Estimates, from a fitted model

Columns: ML-estimated lattice constant c [Å]; ML-estimated indentation hardness [GPa]; ML-estimated formation enthalpy [eV/atom]; ML-estimated highest phonon frequency [THz]
FeRbTe2 (space group R-3m): 11.55 0.91 -0.59 6.94
TbGd(AsO4)2 (space group I41/amd): 7.25 5.9 -2.7 26.8
GaMgTbO4 (space group R-3m): 20.80 9.3 -3.1 20.9
Eu0.9Lu2.1WO6Cl3 (space group P63/m): 5.89 5.6 -3.0 24.6
Ni4KAs2 (space group R-3m): 10.56 4.33 -0.36 8.98
GdTeF (space group P4/nmm): 8.34 3.40 -2.8 9.03
AgNbS2 (space group P63/mmc): 12.59 2.13 -0.9 12.2
EuFe2As1.49P0.51 (space group I4/mmm): 12.03 4.14 -0.74 9.93